Neural-network predictions for materials that may not exist.

* Sc-Ag-Ga compound Sc2Ag2Ga3 in Cmcm, No. 63: ML-r²SCAN interband ε2 (0.5 eV) 63
* TiN(001) on La2O3(0001) (A-type sesquioxide structure): ML-r²SCAN+rVV10 spacing 2.12 Å
* BaCaMgCdO4 in P2221, No. 17: ML-HSE predicted band gap with spin-orbit coupling 3.37 eV
* BaTeS3 in Pna21, No. 33: ML-r²SCAN+rVV10 predicted gap slope with log volume 5.02 eV
* Ge2Te3S in P-1, No. 2, T = 300 K: ML-r²SCAN median lifetime (heat carriers) 9.8 ps
* Sr2Al2Bi4Te10Se in Imma, No. 74: ML-r²SCAN+rVV10 isochoric specific heat at 298 K 0.190 J/(g K)
* RbNb(AsO4)2 in C2/m: ML-HSE predicted band gap with spin-orbit coupling 4.17 eV
* Al3V4InS4 in P3m1: ML-r²SCAN interband ε2 (2 eV) 16.7